Estimates for ideal, clean interfaces

| Formula | Functional | Remark | Result |
|---|---|---|---|
| LuMg(100) (Pm-3m)/La2Hf2O7(110) (Fd-3m) junction | estimated r²SCAN+rVV10 | this method failed a lab check: work of separation | work of separation (WoS) 1.55 J/m^2 |
| Fm-3m Au(110) on Cmcm TaB(001) | estimated r²SCAN+rVV10 | - | work of separation (WoS) 3.27 J/m^2 |
| CuZn(110) on a ZnF2(110) substrate | estimated r²SCAN+rVV10 | this method failed a lab check: a work of adhesion's change between two substrates | interfacial cleavage energy 0.6 J/m^2 |
| R-3m Pt2Te3(0001) on Cmcm TiSi2(010) | estimated r²SCAN+rVV10 | - | work of separation (WoS) 1.55 J/m^2 |
| MoO2(001) (P42/mnm)/Mo5Si3(100) (I4/mcm) junction | estimated r²SCAN+rVV10 | - | work of separation (WoS) 3.04 J/m^2 |
| Ti3AlN(110) (Pm-3m)/BaZnF4(010) (Cmc21) junction | estimated r²SCAN+rVV10 | this method failed a lab check: work of separation | work of separation (WoS) 1.64 J/m^2 |
| Cu3Sn(001) (Pmmn)/SrGa4(103) (I4/mmm) junction | estimated r²SCAN+rVV10 | - | work of separation (WoS) 1.53 J/m^2 |
| I-43d Y2C3(100) on Pm-3m BaMoO3(100) | estimated r²SCAN+rVV10 | - | work of separation (WoS) 2.59 J/m^2 |
| Co2FeGa(100) (Fm-3m)/V(100) (Im-3m) junction | estimated r²SCAN+rVV10 | - | work of separation (WoS) 4.96 J/m^2 |
| SrO(100) (Fm-3m)/CuCl(100) (F-43m) junction | estimated r²SCAN+rVV10 | - | work of separation (WoS) 0.95 J/m^2 |
| Mg(0001) on NaTaO3(001) (orthorhombic perovskite structure) | estimated r²SCAN+rVV10 | this method failed a lab check: a work of adhesion's change between two substrates | interfacial cleavage energy 0.84 J/m^2 |
| SrS2(100) (I4/mcm)/AlN(10-10) (P63mc) junction | estimated r²SCAN+rVV10 | - | work of separation (WoS) 0.91 J/m^2 |
| P-3m1 SrMg2As2(10-11) on I-42m Cu2CdSiTe4(001) | estimated r²SCAN+rVV10 | - | work of separation (WoS) 0.66 J/m^2 |
| Sb(0001) on an YAlO3(010) substrate | estimated r²SCAN+rVV10 | this method failed a lab check: a work of adhesion's change between two substrates | interfacial cleavage energy 0.89 J/m^2 |
| I41/amd Sn(100) on Pnma ZrPtGe(100) | estimated r²SCAN+rVV10 | - | work of separation (WoS) 2.82 J/m^2 |
| P4/mmm BaNb4O6(001) on Ia-3 AgSbF6(100) | estimated r²SCAN+rVV10 | this method failed a lab check: work of separation | work of separation (WoS) 1.61 J/m^2 |